CrLiO₆Te₂ (P3, trigonal), T = 300 K | ML-r²SCAN+U | four-phonon scattering as a percentage of all scattering of heat-carrying phonons: 7.4